Surrogate-model predictions

ML-estimated HSE06 run on rock-salt MgO, substitutional Sn on the Mg site and S on the O sublattice side by side finished: association energy for S_O(0) + Sn_Mg(0) → S_O–Sn_Mg(0) = 0.45 eV
estimated HSE06 run on antiferrodistortive SrTiO3, nearest-neighbor pair of rhenium replacing a strontium atom and lanthanum replacing a titanium atom finished: fixed-charge binding energy (q = +1) = 0.33 eV
estimated HSE06 run on wurtzite AlN (P63mc), beryllium replacing an aluminum atom next to scandium in place of one aluminum atom finished: binding energy (positive if they attract) (between neutral defects) = 0.12 eV
estimated HSE06 run on 4H-SiC (P63mc), N at a site normally held by Si adjacent to the F_i defect finished: binding energy of the neutral pair = 3.54 eV